{"compound": "(100) As1 Li3 Se3 surface", "space_group": "P213", "method": "ML-r2SCAN+rVV10", "VBM depth below vacuum [eV]": 5.40}
{"compound": "Cs2ZnF4", "space_group": "I4/mmm", "method": "ML-rev-vdW-DF2", "predicted energy gap [eV]": 4.58}
{"compound": "Al1 O6 Te1 Y1", "space_group": "P-31c", "method": "ML-HSE06", "predicted energy gap [eV]": 5.67}
{"compound": "Ca2Ni2In3", "space_group": "Cmcm", "method": "ML-r2SCAN", "intraband plasma frequency [eV]": 3.46}